Properties predicted by machine learning for known or invented materials (not simulated directly):

Formula & Symmetry & Functional & Result \\
\hline
orthorhombic SrBr₂ (strontium dibromide) & #61 & ML-r2SCAN & clamped-ion permittivity ε∞ computed with the r2SCAN functional 3.2 \\
monoclinic Ga₃InAl₈Sb₁₂ & #9 & ML-r2SCAN and r2SCAN+rVV10 & high-frequency dielectric constant 12 \\
tetragonal Rh₂SmO₄Br & #123 & ML-r2SCAN & high-frequency dielectric constant 7.1 \\
In2GaCu3SiO8 & Cm & ML-r2SCAN & clamped-ion permittivity ε∞ computed with the r2SCAN functional 4.7 \\
orthorhombic Re₂Sr₆Si₄O₂₁ & #19 & ML-HSE06 & high-frequency dielectric constant 3.0 \\
orthorhombic Zn₁₁Mg₂TeSe₃S₉ & #16 & ML-r2SCAN & clamped-ion permittivity ε∞ computed with the r2SCAN functional 5.5 \\
tetragonal K₃SeO₄F & #140 & ML-r2SCAN & high-frequency dielectric constant 2.3 \\
hexagonal Sr₂SiSe₄ & #194 & ML-HSE06 & high-frequency dielectric constant 4.6 \\
monoclinic WVNaO₆ & #8 & ML-r2SCAN & clamped-ion permittivity ε∞ computed with the r2SCAN functional 4.4 \\
monoclinic Ga₂Ca₂S₅ & #5 & ML-r2SCAN & clamped-ion permittivity ε∞ computed with the r2SCAN functional 4.9 \\
CsZnO & Immm & ML-r2SCAN & clamped-ion permittivity ε∞ computed with the r2SCAN functional 3.8 \\
tetragonal SnCaTe₂ & #123 & ML-r2SCAN & high-frequency dielectric constant 22 \\
orthorhombic CdMg₃Se₄ & #31 & ML-HSE06 & high-frequency dielectric constant 4.6 \\
rhombohedral CeLa₃Rb₄O₈ & #166 & ML-r2SCAN+U and PBEsol+U & high-frequency dielectric constant 3.8 \\
monoclinic Al₃TaPrSb₃O₁₆ & #9 & ML-HSE06 & high-frequency dielectric constant 3.7 \\
rhombohedral Ga₂ZnSe₂S₂ & #166 & ML-HSE06 & high-frequency dielectric constant 5.9 \\